Estimated by a model fitted to DFT

estimated r²SCAN+rVV10 predicts that C15 ZrW2(110) on orthorhombic NbB(111) has a work of separation of 5.97 J/m². estimated r²SCAN+rVV10 predicts that R-3c TeO3(01-12) on Pna21 ZnSiN2(010) has a work of separation of 3.19 J/m². estimated r²SCAN+rVV10 gives cubic ZrC(100) on fluorite-type PtIn2(111) a work of separation of 1.37 J/m². estimated r²SCAN+rVV10 gives cubic NaBr(100) on cubic ScF3(100) a work of separation of 0.45 J/m².